Estimates, from a fitted model

compound | ML-estimated coefficient of thermal conductivity [W/(m K)]
ScRu4P2 = 10.8
Be₁₇Sr₁₂O₂₉ = 4.59
Cu₂Si₃O₈ = 6.2
InCu0.99Ag0.01S2 = 5.2
MgAs = 2.34
GdCoO₃ = 5.6
DyPdSb (F-43m) = 2.45
AuLaSI₂ = 0.62
In₀.₉₈Eu₀.₀₂ = 36.1
cubic perovskite rubidium calcium bromide = 0.92
BaAl2GeSe6 = 0.69
Hg₀.₉₃Be₀.₀₇Se = 0.81
Ag₂Se₄SnSr = 0.494
Zn₅As₃O₁₂F = 2.56
zinc metaborate = 13.6
Nb₂Mn₆Si₂O₁₅ = 1.80